Surrogate-model predictions for materials that may not exist (not first-principles results)

ML-r2SCAN gives the (100) surface of CaTiO3 (space group Cc) an E_surf of 1.2 J m-2.
ML-r2SCAN+U predicts that CaCo2O4 (space group I41/a) has a rigidity modulus of 57 GPa.
ML-r2SCAN predicts that SrLaNi₁₇ (space group #191) has an electron-phonon resistivity at 300 K of 14 μΩ cm.
ML-r2SCAN gives Ga₄SiC₂ (space group #25) a predicted VBM–CBM gap of 0.0 eV.
ML-r2SCAN predicts that a BaMg₂O₃(110) slab (space group #36) has an E_surf of 0.9 J m-2.
ML-r2SCAN, averaged at 300 K, over all directions gives RbBa₄Tl₇Si₄O₁₆ (space group #15) an avg. m_h* of 2.1 m₀.
an ML model of the study of adsorption in HSE06+D4 (starting from r2SCAN's structures) gives a Ta₂Si₃(131) slab (space group #63) an O adsorption energy (HSE06+D4) of -1.5 eV.
ML-r2SCAN+rVV10 predicts that amorphous W₀.₄₇In₀.₃₈Zn₀.₁₅O₂.₁₃ (remark: a learned potential made the glass) has a density ρ of 6.4 g cm⁻³.
ML-HSE06 with spin–orbit coupling predicts that the GaAs₀.₄₃₇₅Sb₀.₅₆₂₅–In₀.₇₅Al₀.₂₅As₀.₆₈₇₅P₀.₃₁₂₅ heterointerface, coherently strained to (001)-oriented InAs (remark: this method failed a lab check) has a valence band offset ΔE_v (positive if lower in the second layer) of 0.6 eV.
ML-r2SCAN gives the (130) surface of Na2GeS3 (space group Cmc21) an ionization potential (IP) of 5.3 eV.
ML-r2SCAN+rVV10 with HSE06 band edges gives 1L-PdS₂ supported on tantalum nitride (100) (remark: this method failed a lab check) an E_c − E_F at the interface of 1.0 eV.
ML-r2SCAN+U gives Mn4Cr3SnF22 (space group Amm2) (remark: without LO-TO splitting) a top zone-centre optical mode of 639 cm-1.
ML-RPBE predicts that an YCo₆Te₄(0001) slab (space group #187) has a hydrogen adsorption energy calculated with the RPBE functional of -0.5 eV.
ML-r2SCAN with HSE06's shift gives amorphous Ga₀.₆₅Ge₀.₂₁As₀.₀₇Se₀.₀₇ (remark: a learned potential made the glass; this method failed a lab check) a predicted Tauc gap of 0.7 eV.
ML-r2SCAN predicts that La₃O₃(OH)Se (space group #1) has a static relative permittivity of 19.
ML-HSE06 gives GeW₃O₈ (space group #156) a formation energy of -1.8 eV/atom.